Machine-learning estimates, not calculations

α-quartz SiO2 (P3221), vacancy of Si next to interstitial H | estimated HSE06 hybrid DFT (remark: shallow levels aren't counted) | transition level above valence band (-1/-2): 4.89 eV
CaF2 (Fm-3m), Sr on Ca's site next to Zn on Ca's site | ML-HSE06 hybrid DFT (remark: shallow levels aren't counted) | transition level above valence band (0/-2): 8.15 eV